Surrogate-model predictions

formula & system & theory & binding energy for all-neutral constituents [eV] \\
\hline
hexagonal La2O3 & single C interstitial next to F on the O sublattice & surrogate HSE06 & 1.73 \\